Calculated results with some random noise added

Crystal; System; Method; Ε(-1/-2) referenced to the valence band edge [eV]
monoclinic HfO2; complex of substitutional La on the Hf sublattice and Ta at a Hf site; approximate HSE06; 5.32